Estimated by a model fitted to DFT

| compound | space group | system | functional | binding energy (positive if they attract) (between neutral defects) [eV] |
|---|---|---|---|---|
| diamond cubic silicon | Fd$\bar{3}$m | Se$_\text{Si}$-H$_\text{i}$ | ML-DFT-HSE06 | 1.68 |